This document contains no calculations or measurements, only machine-learned estimates of what each named method would give. Some random noise has been added.

For reference, the ML-predicted r2SCAN interfacial segregation energy for a single Cr interstitial at an interface site in the FeB4/SiGe(001) stack (remark: an idealized interface) is about -1.3 eV.
For a system consisting of interstitial Pd held at a vacant site bordered by one B in substitutional positions in Si, the ML-predicted HSE06 incremental binding energy (separate cluster and interstitial minus the combined complex, all neutral) is 4.5 eV.
Method: ML-predicted r2SCAN; property: relaxed adhesion energy (work per area to split the interface, minimized over which surface keeps the impurity); structure: HfSi2(111) (C49 structure) coated with Al(111), with 6.1e14 H atoms per square centimetre at the boundary (remark: not checked against measurements); value: about 0.91 J/m2.
Question: For the Pd(001)/RuO2(100) (rutile structure) stack with O at an areal density of 3.6 nm^-2 between the layers (remark: not checked against measurements), what is the relaxed adhesion energy (work per area to split the interface, minimized over which surface keeps the impurity) in ML-predicted r2SCAN? Answer: about 1.5 J/m².
The ML-predicted HSE06 value of the binding energy (cost of moving the two defects far apart, all species neutral) for the Li_i defect directly beside Sr occupying one C site in diamond is 3.6 eV.
